Estimated by a model fitted to DFT

formula  functional  remark  work of separation [J/m²]
MgCN2 (01-12)/BaSe (100)  ML-r2SCAN+rVV10  -  0.37
W2C (010)/Ag2GeO3 (001)  ML-r2SCAN+rVV10  this method failed a lab check: work of separation  3.19
Cu(001) on PtCoO2(01−12) (delafossite structure)  ML-r2SCAN+rVV10  this method has passed no lab check, and failed one on pairs that react  2.4
TiSi2 (010) [Fddd]/LaRh (010)  ML-r2SCAN+rVV10  -  2.38